| compound | method | remark | n-type Schottky barrier height [eV] |
|---|---|---|---|
| single-layer MoS2 in contact with Mo(111) | ML-r2SCAN+rVV10 with HSE06 band edges | this method failed a lab check | 0.72 |
| single-layer MoS2 in contact with ZrC(100) | ML-r2SCAN+rVV10 with HSE06 band edges | this method failed a lab check | 0.17 |
| monolayer BiOBr on Cu(110) | ML-r2SCAN+rVV10 with HSE06 band edges | this method failed a lab check | -0.58 |
| single-layer BiOBr in contact with AuAl2(111) | ML-r2SCAN+rVV10 with HSE06 band edges | this method failed a lab check | -0.49 |
| single-layer α-In2Se3 (tetrahedral In down) in contact with Ti2CCl2 | ML-r2SCAN+rVV10 with HSE06 band edges | this method failed a lab check | 0.72 |
| single-layer WSi2N4 in contact with Pb(111) | ML-r2SCAN+rVV10 with HSE06 band edges | this method failed a lab check | 0.64 |
| single-layer GaSe in contact with Td-MoTe2 | ML-r2SCAN+rVV10 with HSE06 band edges | this method failed a lab check | 1.35 |
| single-layer ZrS3 in contact with Tl(10-10) | ML-r2SCAN+rVV10 with HSE06 band edges | this method failed a lab check | 0.05 |
| single-layer PtSe2 in contact with Pd(111) | ML-r2SCAN+rVV10 with HSE06 band edges | this method failed a lab check | 1.15 |
| single-layer Bi2Se3 in contact with Al(111) | ML-r2SCAN+rVV10 with HSE06 band edges | this method failed a lab check | -0.86 |
| single-layer α-In2Se3 (tetrahedral In down) in contact with Mo(110) | ML-r2SCAN+rVV10 with HSE06 band edges | this method failed a lab check | 0.50 |
| single-layer Bi2Te3 in contact with As(01-12) | ML-r2SCAN+rVV10 with HSE06 band edges | this method failed a lab check | -0.53 |
| single-layer PdS2 in contact with PdTe2 | ML-r2SCAN+rVV10 with HSE06 band edges | this method failed a lab check | 0.73 |
| monolayer MoSSe (Se side down) on Y(0001) | ML-r2SCAN+rVV10 with HSE06 band edges | this method failed a lab check | 0.63 |
| single-layer WSi2N4 in contact with Au(100) | ML-r2SCAN+rVV10 with HSE06 band edges | this method failed a lab check | 1.48 |
| single-layer MoSSe (S side down) in contact with TiTe2 | ML-r2SCAN+rVV10 with HSE06 band edges | this method failed a lab check | 0.63 |